Approximate values: calculated results with some random noise added.

Note on diffusion of the Y_Hf-V_Hf complex in HfO2 (P2_1/c, monoclinic, 5- charge state) (remark: The guest and the vacancy have formal charges of one sign, so they may repel, and be kept together only by the definition): highest solute-jump saddle-point energy Esp with approximate HSE06 is about 2.6 eV.
If approximate r²SCAN is used for the Sn-on-Ga or Sn-on-In substitutional defect at the interface of In0.5Ga0.5P on (001) GaAs (sheet concentration of 1.56×10¹⁴ atoms/cm²), the resulting energy difference ΔE (Ga site in the bulk-like region of In0.5Ga0.5P minus main interfacial site) is about 0.07 eV.
With the approximate HSE06 functional, the binding energy (neutral pair from neutral constituents, energy released on pairing) for a Be–O defect pair (Be_Si–O_C) in 4H-SiC works out to about 6.36 eV.
For the conduction-band offset (MoSSe minus MoS2) for MoSSe/MoS2 bilayer, the approximate r2SCAN+rVV10 with HSE06 band edges value is 0.64 eV.
Applied to B substituting for Si in plane 4 (site 1, 4 Si neighbors) at the a-Co0.50Si0.50/Si interface, sample 3, approximate r2SCAN (Ansatz, on VASP's structure) gives the E_seg (bulk → site) as -0.09 eV.
Approximate r²SCAN | Sn on In's site next to a vacancy of In in zinc-blende InP (F-43m) (remark: Sn_In–v_In can rearrange into a lower defect) | (-1/-2) charge transition level above the VBM | 1.0 eV
The value we adopt for the approximate r2SCAN with HSE06 band edges φBp of the Ti2AlN–β-Ga2O3 (-201) interface (remark: this method failed its lab check) is 5.14 eV.
In the approximate HSE06 description of a F–vacancy defect pair (F_O–V_O) in θ-Al2O3, the donor ionization energy (+1/0) is about 0.80 eV.
Question: For a Nb–O defect pair (Nb_Hf–O_i) in monoclinic HfO2 (P2_1/c), what is the metastable (0/-1) charge transition level below the CBM in approximate HSE06? Answer: about 4.01 eV.
Result for a Hf–Mg defect pair (Hf_Ga–Mg_Ga) in β-Ga2O3, approximate HSE06 level, (+1/0) charge transition level above the VBM: -0.09 eV.
For diffusion of the Cl_O-V_O complex in SnO2 (P4_2/mnm, rutile, 3+ charge state), the highest solute-jump saddle-point energy Esp at the approximate r²SCAN level of theory is about 1.15 eV.
For the binding energy (S_O^{+4} + Zr_Ga^{+1} -> (S_O–Zr_Ga)^{+5}, energy released on pairing) of a S–Zr defect pair (S_O–Zr_Ga) in β-Ga2O3 (C2/m) (remark: S_O–Zr_Ga(+5) may not be converged; the host may rearrange around S_O–Zr_Ga(+5); S_O(+4) may not be converged; the host may rearrange around S_O(+4)), approximate HSE06 yields about -1.5 eV.
Question: For the Na3OCl (100)/SrTiO3 (100) interface, what is the conduction-band offset (Na3OCl minus SrTiO3) in approximate r2SCAN+rVV10 with HSE06 band edges? Answer: about 0.21 eV.
